Machine-learning estimates, not calculations

Crystal; Theory; Remark; Result
P42/mnm MoO2(101) on Ibam SiSe2(100); estimated r2SCAN+rVV10; this method failed a lab check: work of separation; interface separation energy 0.44 J m-2
GaP(100) (F-43m)/RbF(100) (Fm-3m) interface; estimated r2SCAN+rVV10; -; interface separation energy 0.56 J m-2
Th(110) (Fm-3m)/Mo3B2(201) (P4/mbm) interface; estimated r2SCAN+rVV10; -; interface separation energy 3.32 J m-2
Ta2Te3(20-1) (C2/m)/TaN(10-11) (P-62m) interface; estimated r2SCAN+rVV10; -; interface separation energy 0.85 J m-2
Ti2InN(0001) (P63/mmc)/In(110) (I4/mmm) interface; estimated r2SCAN+rVV10; -; interface separation energy 3.06 J m-2
Ti6Ge5(110) (Ibam)/Si(110) (Fd-3m) interface; estimated r2SCAN+rVV10; this method failed a lab check: work of separation; interface separation energy 3.14 J m-2
In4Se3(010) (Pnnm)/Sr3Sn2O7(100) (Cmcm) interface; estimated r2SCAN+rVV10; -; interface separation energy 0.43 J m-2
Ir(111) on Y2Si2O7(111) (thortveitite structure); estimated r2SCAN+rVV10; this method failed a lab check: a work of adhesion's change between two substrates; work of interfacial separation per unit area 0.93 J m-2